Estimated by a model fitted to DFT

Within ML-estimated r2SCAN+rVV10, monoclinic CoGe(110) covered by cubic NiAl(110) is found to have a work of separation of 3.27 J/m².